- In0.75Al0.125Ga0.125As/In0.8125Al0.1875As0.5Sb0.5 on GaAs(001): ML-HSE06+SOC (remark: this method failed a lab check) conduction band offset (In0.8125Al0.1875As0.5Sb0.5 relative to In0.75Al0.125Ga0.125As) 0.2 eV
- MoSeS [R3m], Ga on Mo's site: ML-r2SCAN+rVV10 with HSE06 band edges (remark: further charges may be stable) (+/0) CTL above the VBM 0.0 eV
- Y3MnInS7 [P6_3]: ML-r2SCAN (remark: without LO-TO splitting) highest-frequency Γ mode without LO–TO splitting 371 cm^-1
- CdS/In0.125Al0.6875Ga0.1875As0.6875Sb0.3125 heterojunction (substrate: InP(001)): ML-HSE06+SOC (remark: this method failed a lab check) conduction band offset (In0.125Al0.6875Ga0.1875As0.6875Sb0.3125 relative to CdS) 1.0 eV
- In0.8125Ga0.1875As/Hg0.625Mg0.375Se on In0.375Al0.625As(001): ML-HSE06+SOC (remark: this method failed a lab check) conduction band offset (Hg0.625Mg0.375Se relative to In0.8125Ga0.1875As) -0.2 eV
- cubic Nb(110) contact to cubic GaP(111)B: ML-r2SCAN+rVV10 with HSE06 band edges (remark: this method failed a lab check) electron injection barrier 1.3 eV
- Ca23NiHf4O32 [Cmmm]: ML-r2SCAN predicted band gap E_g 2.8 eV
- Ge0.61W0.39O1.428N0.641 glass: ML-r2SCAN+rVV10 (remark: a learned potential made the glass) E-modulus 66 GPa
- Sr7ZnSn8O24 [P-4m2]: ML-r2SCAN predicted band gap E_g 2.3 eV
- TaIrSn [P4_2/mmc]: ML-r2SCAN bulk modulus B 196 GPa
- monoclinic CaGa4O7(20-1)/cubic Ge(111) heterointerface: ML-r2SCAN+rVV10 with HSE06 band edges valence band offset (CaGa4O7 relative to Ge) -3.3 eV
- Ge33Si17Sb6Te29S15 glass: an ML model of a learned potential dens. 4.3 g/cm^3
- La2CuTe3 (11-20) surface [R-3m]: ML-r2SCAN surface formation energy 0.5 J/m²
- Ag2ZnSiS4 [Pmn21], Li on Zn's site: ML-HSE06 (remark: further charges may be stable) (0/-) CTL above the VBM 0.1 eV
- FeSc2O4 (311) surface [Fd-3m], from the bulk band edges: ML-HSE06 VBM depth below vacuum 4.6 eV
- Na9InGa4F24 [C2/m]: ML-r2SCAN electron effective mass 0.7 m_0